C14H24I6O12S2Ba [P-1]; ML-r²SCAN+rVV10; hole eff. mass 3.9 m0
SnZrBa$_{2}$O$_{6}$ [Fm$\bar{3}$m, #225]; ML-r2SCAN meta-GGA (remark: without LO-TO splitting); top zone-centre optical mode 779 1/cm